Estimates from a network trained on simulations for real and hypothetical materials.

ML-HSE06 hybrid DFT run on InAg3F6 (space group #72) finished: predicted electronic band gap = 2.4 eV
ML-HSE06 hybrid DFT run on SeSCl3F3 (space group C2/m) finished: predicted electronic band gap = 3.4 eV
ML-HSE06 hybrid DFT run on SnNaRaO3 (space group #43) finished: predicted electronic band gap = 3.0 eV
ML-HSE06 hybrid DFT run on SrB2PdO6 (space group #39) finished: predicted electronic band gap = 2.6 eV
ML-HSE06 hybrid DFT run on VPu2Sr3O9 (space group #164) finished: predicted electronic band gap = 1.5 eV
ML-HSE06 hybrid DFT run on AlInSr2O5 (space group #46) finished: predicted electronic band gap = 3.4 eV
ML-HSE06 hybrid DFT run on GaBMoWO6 (space group #2) finished: predicted electronic band gap = 2.2 eV
ML-HSE06 hybrid DFT run on HfY11Ge6Se6 (space group #5) finished: predicted electronic band gap = 0.0 eV